Estimated by a model fitted to DFT

We ran ML-estimated HSE06 on a pair made of niobium on the hafnium site and a hafnium vacancy (Nb<sub>Hf</sub>–V<sub>Hf</sub>) in hafnon (hafnium silicate) and found that its E<sub>bind</sub> (energy cost of separating the pair) for Nb<sub>Hf</sub> (q = -1) + V<sub>Hf</sub> (q = -4) -> (Nb<sub>Hf</sub>–V<sub>Hf</sub>) (q = -5) is -1.09 eV.
When a pair made of magnesium on the cadmium site and a tellurium vacancy (Mg<sub>Cd</sub>–V<sub>Te</sub>) in cubic cadmium telluride is calculated with ML-predicted HSE06, the E<sub>bind</sub> (energy cost of separating the pair) for Mg<sub>Cd</sub> (q = 0) + V<sub>Te</sub> (q = +2) -> (Mg<sub>Cd</sub>–V<sub>Te</sub>) (q = +2) is 0.05 eV.
We ran ML-HSE06 on a pair made of selenium on the oxygen site and hydrogen at an interstitial site (Se<sub>O</sub>–H<sub>i</sub>) in wurtzite beryllium oxide and found that its E<sub>bind</sub> (energy cost of separating the pair) for Se<sub>O</sub> (q = +1) + H<sub>i</sub> (q = +1) -> (Se<sub>O</sub>–H<sub>i</sub>) (q = +2) is -0.47 eV.
We ran ML-estimated HSE06 on a pair made of boron on the hafnium site and copper at an interstitial site (B<sub>Hf</sub>–Cu<sub>i</sub>) in m-hafnium oxide and found that its E<sub>bind</sub> (energy cost of separating the pair) for B<sub>Hf</sub> (q = -1) + Cu<sub>i</sub> (q = -1) -> (B<sub>Hf</sub>–Cu<sub>i</sub>) (q = -2) is 1.98 eV.
We ran ML-predicted HSE06 on a pair made of yttrium on the gallium site and interstitial gallium (Y<sub>Ga</sub>–Ga<sub>i</sub>) in wurtzite gallium nitride and found that its E<sub>bind</sub> (energy cost of separating the pair) for Y<sub>Ga</sub> (q = 0) + Ga<sub>i</sub> (q = +1) -> (Y<sub>Ga</sub>–Ga<sub>i</sub>) (q = +1) is 0.36 eV.
We ran surrogate HSE06 on interstitial F next to interstitial H in ZnTe (F-43m) and found that its E<sub>bind</sub> (energy cost of separating the pair) for E<sub>F</sub> = E<sub>v</sub> + E<sub>g</sub>/2 is 0.81 eV.
When a pair made of nitrogen on the oxygen site and lithium at an interstitial site (N<sub>O</sub>–Li<sub>i</sub>) in cubic yttrium oxide (Ia-3) is calculated with estimated HSE06, the E<sub>bind</sub> (energy cost of separating the pair) for neutral defects is 3.49 eV.
We ran ML-estimated HSE06 on a pair made of iron on the zirconium site and niobium on the zirconium site (Fe<sub>Zr</sub>–Nb<sub>Zr</sub>) in monoclinic zirconia (P2<sub>1</sub>/c) and found that its E<sub>bind</sub> (energy cost of separating the pair) for n-type limit, E<sub>F</sub> = E<sub>c</sub> is -0.29 eV.
When a pair made of chlorine on the oxygen site and iodine on the oxygen site (Cl<sub>O</sub>–I<sub>O</sub>) in β-gallium oxide (C2/m) is calculated with surrogate HSE06, the E<sub>bind</sub> (energy cost of separating the pair) for neutral defects is -0.2 eV.
When Ga on Mo's site next to La on Mo's site in 2H-MoS2 (P63/mmc) is calculated with ML-estimated HSE06, the E<sub>bind</sub> (energy cost of separating the pair) for Ga<sub>Mo</sub> (q = -1) + La<sub>Mo</sub> (q = 0) -> (Ga<sub>Mo</sub>–La<sub>Mo</sub>) (q = -1) is 1.11 eV.
When a pair made of carbon on the oxygen site and a germanium vacancy (C<sub>O</sub>–V<sub>Ge</sub>) in alpha-quartz germanium dioxide (P3<sub>1</sub>21) is calculated with surrogate HSE06, the E<sub>bind</sub> (energy cost of separating the pair) for C<sub>O</sub> (q = +3) + V<sub>Ge</sub> (q = 0) -> (C<sub>O</sub>–V<sub>Ge</sub>) (q = +3) is 8.78 eV.
When C on S's site next to Na on Zn's site in zinc-blende ZnS (F-43m) is calculated with ML-HSE06, the E<sub>bind</sub> (energy cost of separating the pair) for C<sub>S</sub> (q = 0) + Na<sub>Zn</sub> (q = -1) -> (C<sub>S</sub>–Na<sub>Zn</sub>) (q = -1) is 0.6 eV.
We ran surrogate HSE06 on S on O's site next to Y on Ti's site in anatase TiO2 (I41/amd) and found that its E<sub>bind</sub> (energy cost of separating the pair) for Fermi level at the host's own trapped hole's level is 0.06 eV.
When La on Zr's site next to P on O's site in HfZrO4 (Pc) (an ordered alloy) is calculated with ML-predicted HSE06, the E<sub>bind</sub> (energy cost of separating the pair) for La<sub>Zr</sub> (q = -1) + P<sub>O</sub> (q = +5) -> (La<sub>Zr</sub>–P<sub>O</sub>) (q = +4) is 1.21 eV.
When a vacancy of Si next to interstitial Na in α-quartz SiO2 (P3221) is calculated with surrogate HSE06, the E<sub>bind</sub> (energy cost of separating the pair) for V<sub>Si</sub> (q = 0) + Na<sub>i</sub> (q = +1) -> (V<sub>Si</sub>–Na<sub>i</sub>) (q = +1) is 0.27 eV.
When a pair made of phosphorus at a substitutional site and platinum at a substitutional site (P<sub>Ge</sub>–Pt<sub>Ge</sub>) in diamond-cubic germanium (Fd-3m) is calculated with ML-predicted HSE06, the E<sub>bind</sub> (energy cost of separating the pair) for n-type limit, E<sub>F</sub> = E<sub>c</sub> is 0.84 eV.
When P on Cu's site next to Sn on Cu's site in Cu2O (Pn-3m) is calculated with ML-HSE06, the E<sub>bind</sub> (energy cost of separating the pair) for P<sub>Cu</sub> (q = +1) + Sn<sub>Cu</sub> (q = +1) -> (P<sub>Cu</sub>–Sn<sub>Cu</sub>) (q = +2) is -0.25 eV.
When Ta on Ga's site next to Ta on Ga's site in zinc-blende GaAs (F-43m) is calculated with surrogate HSE06, the E<sub>bind</sub> (energy cost of separating the pair) for neutral defects is 0.39 eV.
We ran ML-HSE06 on a pair made of carbon on the selenium site and sodium at an interstitial site (C<sub>Se</sub>–Na<sub>i</sub>) in 2H-tungsten diselenide (P6<sub>3</sub>/mmc) and found that its E<sub>bind</sub> (energy cost of separating the pair) for C<sub>Se</sub> (q = -1) + Na<sub>i</sub> (q = +1) -> (C<sub>Se</sub>–Na<sub>i</sub>) (q = 0) is 0.65 eV.
When Ca on In's site next to Sn on In's site in bixbyite In2O3 (Ia-3) is calculated with surrogate HSE06, the E<sub>bind</sub> (energy cost of separating the pair) for neutral defects is 2.46 eV.
When a pair made of a monovacancy and chromium at an interstitial site (V<sub>Si</sub>–Cr<sub>i</sub>) in diamond cubic silicon (Fd-3m) is calculated with ML-HSE06, the E<sub>bind</sub> (energy cost of separating the pair) for neutral defects is 2.87 eV.
When a pair made of indium on the calcium site and sodium on the calcium site (In<sub>Ca</sub>–Na<sub>Ca</sub>) in calcium fluoride (Fm-3m) is calculated with surrogate HSE06, the E<sub>bind</sub> (energy cost of separating the pair) for neutral defects is 7.11 eV.
We ran ML-HSE06 on a pair made of tin on the boron site and tantalum on the boron site (Sn<sub>B</sub>–Ta<sub>B</sub>) in c-boron nitride and found that its E<sub>bind</sub> (energy cost of separating the pair) for neutral defects is 1.55 eV.
When a pair made of nitrogen on the oxygen site and silicon on the lanthanum site (N<sub>O</sub>–Si<sub>La</sub>) in hexagonal lanthanum oxide (P-3m1) is calculated with estimated HSE06, the E<sub>bind</sub> (energy cost of separating the pair) for N<sub>O</sub> (q = -1) + Si<sub>La</sub> (q = +1) -> (N<sub>O</sub>–Si<sub>La</sub>) (q = 0) is 0.58 eV.
When a pair made of chlorine on the nitrogen site and tin on the aluminum site (Cl<sub>N</sub>–Sn<sub>Al</sub>) in wurtzite aluminum nitride is calculated with surrogate HSE06, the E<sub>bind</sub> (energy cost of separating the pair) for Cl<sub>N</sub> (q = 0) + Sn<sub>Al</sub> (q = -1) -> (Cl<sub>N</sub>–Sn<sub>Al</sub>) (q = -1) is 1.47 eV.
We ran estimated HSE06 on a pair made of bromine on the oxygen site and gallium on the oxygen site (Br<sub>O</sub>–Ga<sub>O</sub>) in magnesium oxide (Fm-3m) and found that its E<sub>bind</sub> (energy cost of separating the pair) for Br<sub>O</sub> (q = +1) + Ga<sub>O</sub> (q = +3) -> (Br<sub>O</sub>–Ga<sub>O</sub>) (q = +4) is -0.32 eV.
When a pair made of nitrogen on the oxygen site and antimony on the zinc site (N<sub>O</sub>–Sb<sub>Zn</sub>) in wurtzite zinc oxide is calculated with surrogate HSE06, the E<sub>bind</sub> (energy cost of separating the pair) for N<sub>O</sub> (q = -1) + Sb<sub>Zn</sub> (q = +1) -> (N<sub>O</sub>–Sb<sub>Zn</sub>) (q = 0) is 1.21 eV.
When Ba on Sr's site next to Mg on Ti's site in tetragonal SrTiO3 (I4/mcm) is calculated with surrogate HSE06, the E<sub>bind</sub> (energy cost of separating the pair) for Fermi level at the host's own trapped hole's level is 0.02 eV.
We ran ML-estimated HSE06 on a pair made of gallium on the phosphorus site and tin on the indium site (Ga<sub>P</sub>–Sn<sub>In</sub>) in zinc-blende indium phosphide and found that its E<sub>bind</sub> (energy cost of separating the pair) for Ga<sub>P</sub> (q = +1) + Sn<sub>In</sub> (q = +1) -> (Ga<sub>P</sub>–Sn<sub>In</sub>) (q = +2) is 0.04 eV.
When a pair made of interstitial gallium and nitrogen at an interstitial site (Ga<sub>i</sub>–N<sub>i</sub>) in cubic gallium antimonide is calculated with surrogate HSE06, the E<sub>bind</sub> (energy cost of separating the pair) for neutral defects is 1.7 eV.
When a pair made of germanium on the silicon site and a silicon vacancy (Ge<sub>Si</sub>–V<sub>Si</sub>) in β-silicon carbide is calculated with ML-HSE06, the E<sub>bind</sub> (energy cost of separating the pair) for p-type limit, E<sub>F</sub> = E<sub>v</sub> is -0.03 eV.
When Ag on Al's site next to W on Al's site in α-Al2O3 (R-3c) is calculated with ML-predicted HSE06, the E<sub>bind</sub> (energy cost of separating the pair) for Ag<sub>Al</sub> (q = -2) + W<sub>Al</sub> (q = +1) -> (Ag<sub>Al</sub>–W<sub>Al</sub>) (q = -1) is 1.09 eV.